Estimated by a model fitted to DFT

Fm-3m Ca(111) on P21/m PbTi3O7(001) was studied in estimated r2SCAN+rVV10 (remark: this method failed a lab check: work of separation), where its W_sep equals 2.44 J/m2. Within estimated r2SCAN+rVV10, VNi₃(112)/NbSe₃(10-1) is found to have a W_sep of 1.61 J/m2.